Surrogate-model predictions

{"compound": "fcc Cu (110) deposited on tetragonal InGaSb2 (001) [zincblende (100)]", "method": "ML-predicted r2SCAN+rVV10", "remark": "this method failed a lab check: work of separation", "interfacial work of separation [J m-2]": 1.69}
{"compound": "cubic YMg (100) deposited on rhombohedral Bi (0001)", "method": "ML-predicted r2SCAN+rVV10", "interfacial work of separation [J m-2]": 1.82}
{"compound": "tetragonal Sn (100) deposited on orthorhombic ZrPtGe (100)", "method": "ML-predicted r2SCAN+rVV10", "interfacial work of separation [J m-2]": 2.82}
{"compound": "hexagonal Co (0001) deposited on body-centered cubic Li (111)", "method": "ML-predicted r2SCAN+rVV10", "interfacial work of separation [J m-2]": 2.09}
{"compound": "rhombohedral Ni3C (11-23) deposited on hexagonal YGa2 (11-20)", "method": "ML-predicted r2SCAN+rVV10", "interfacial work of separation [J m-2]": 3.37}
{"compound": "Pm-3m RbAu(110) on I-42d AgGaSe2(110)", "method": "ML-predicted r2SCAN+rVV10", "interfacial work of separation [J m-2]": 0.78}
{"compound": "rhombohedral Ni3C (11-23) deposited on cubic antiperovskite K3AuO (110)", "method": "ML-predicted r2SCAN+rVV10", "remark": "this method failed a lab check: work of separation", "interfacial work of separation [J m-2]": 0.75}
{"compound": "P6/mmm TiB2(10-11) on P63/mmc ScTe(10-10)", "method": "ML-predicted r2SCAN+rVV10", "interfacial work of separation [J m-2]": 1.27}
{"compound": "Pt3Sn (111) coating on Al-terminated Ti3AlC2 (0001)", "method": "ML-predicted r2SCAN+rVV10", "remark": "this method has passed no lab check, and failed one on pairs that react", "interfacial work of separation [J m-2]": 3.75}
{"compound": "tetragonal Sr2ZnN2 (001) deposited on B1 KF (100)", "method": "ML-predicted r2SCAN+rVV10", "interfacial work of separation [J m-2]": 0.89}
{"compound": "monoclinic Sc2Si2O7 (110) deposited on high-temperature hexagonal BaAl2O4 (0001)", "method": "ML-predicted r2SCAN+rVV10", "interfacial work of separation [J m-2]": 1.52}
{"compound": "orthorhombic Ni2Si (001) deposited on rhombohedral ZnSnF6 (01-12)", "method": "ML-predicted r2SCAN+rVV10", "remark": "this method failed a lab check: work of separation", "interfacial work of separation [J m-2]": 0.68}
{"compound": "tetragonal Nb5Te4 (110) deposited on β-Ta2N (10-10)", "method": "ML-predicted r2SCAN+rVV10", "interfacial work of separation [J m-2]": 1.93}
{"compound": "Pm-3m LaAlO3(110) on F-43m AlP(110)", "method": "ML-predicted r2SCAN+rVV10", "interfacial work of separation [J m-2]": 2.15}
{"compound": "hexagonal Hf5Ge3 (10-11) deposited on Fe2P-type Pd2Si (10-10)", "method": "ML-predicted r2SCAN+rVV10", "interfacial work of separation [J m-2]": 3.56}
{"compound": "I4/mmm BaO2(001) on F-43m ZnS(100)", "method": "ML-predicted r2SCAN+rVV10", "interfacial work of separation [J m-2]": 0.71}